# Values estimated by a neural network for materials that may not exist

a-S74Sb26 by an ML model of a learned potential => density (d) 3.4 g cm⁻³
orthorhombic PTe (space group Cmc2_1) by ML-DFT-r2SCAN => ε∞ (r2SCAN) 10
amorphous Al51Ni26Y15Ta8 oxide by ML-r2SCAN+rVV10 (remark: a learned potential made the glass) => E_form -3.0 eV per atom
monoclinic SrYCuS3 (space group P2_1/m) by ML-HSE06, on the structure from r2SCANh => ion-clamped dielectric constant from the HSE06 hybrid functional 5.4
rhombohedral WV2MoO6 (space group R3) by ML-DFT-HSE06 => ε∞ 7.4
cubic ordered In0.75Al0.25P (space group P-43m), platinum-for-indium substitution (PtIn), defect formation energy minimized over growth conditions by ML-r2SCAN with HSE06 band edges (remark: further charges may be stable) => formation energy with the Fermi level at midgap 2.8 eV
indium(101)/lanthanum gallate (010) stack by ML-r2SCAN+rVV10 with HSE06 band edges => Schottky barrier height for electrons 2.4 eV
cobalt(10-10) (P6_3/mmc)/magnesium germanium arsenide (100) (I-42d) stack by ML-r2SCAN+rVV10 with HSE06 band edges (remark: this method failed a lab check) => Schottky barrier height for electrons 1.0 eV
orthorhombic KCuPtS3 (space group Cmcm) by ML-DFT-r2SCAN => heat of formation -0.7 eV per atom
V3S(110) (I-42m)/indium fluoride (10-14) (R-3c) stack by ML-r2SCAN+rVV10 with HSE06 band edges (remark: this method failed a lab check) => Schottky barrier height for electrons 0.5 eV
monoclinic NaLiTa5Sb5O26 (space group P2_1) by ML-DFT-r2SCAN (remark: without LO-TO splitting) => highest phonon wavenumber at q = 0 (without LO–TO splitting) 936 cm⁻¹
tetragonal Li2HfMg2In2S8 (space group I4/mmm) by ML-DFT-r2SCAN => conduction-band effective mass 0.4 m_0
La56Ni44 metallic glass by ML-DFT-r2SCAN (remark: a learned potential made the glass) => mass per unit volume 7.0 g cm⁻³
trigonal YB2P3O12 (space group P-31m) by ML-DFT-r2SCAN => total (electronic + ionic) dielectric constant 7
sodium(110)/rutile-type titanium dioxide (110) stack by ML-r2SCAN+rVV10 with HSE06 band edges => Schottky barrier height for electrons 0.3 eV
tetragonal GeS2 (germanium(IV) sulfide) (space group I4_1/acd), gallium-for-germanium substitution (GaGe), defect formation energy minimized over growth conditions by ML-r2SCAN+rVV10 with HSE06 band edges (remark: further charges may be stable) => formation energy with the Fermi level at midgap 0.4 eV
orthorhombic Ca7Gd2Pt4Rh (space group I2_12_12_1) by ML-r2SCAN, quasi-harmonic to first order => r2SCAN-calculated average linear thermal expansivity at T = 300 K 13 ppm/°C
orthorhombic TaRuRhIr (space group Pmmm) by ML-DFT-r2SCAN => B0 315 GPa
monoclinic gadolinium tungstate, (31-1) surface, from the bulk band edges by ML-DFT-HSE06 => IP 8.8 eV
a-In0.39Ga0.31Sn0.3O1.65 by ML-r2SCAN+rVV10 (remark: a learned potential made the glass) => mass per unit volume 6.4 g cm⁻³
amorphous Y64Te36 oxide by ML-r2SCAN+rVV10 (remark: a learned potential made the glass) => Young's modulus E 77 GPa
interface of GaAs1−xPx (x = 0.875) with aluminum arsenide on a (001) AlP0.75Sb0.25 substrate by ML-HSE06 with spin–orbit coupling (remark: this method failed a lab check) => Ec(AlAs) - Ec(GaAs0.125P0.875) 0.0 eV
amorphous Y97Li3 oxynitride with 59% N by ML-r2SCAN+rVV10 (remark: a learned potential made the glass) => mass per unit volume 5.0 g cm⁻³
cubic CuAgAuAl (space group F-43m), (110) surface by an ML model of the study of adsorption in HSE06 (starting from r2SCAN's structures) => HSE06 adsorption energy of H -0.1 eV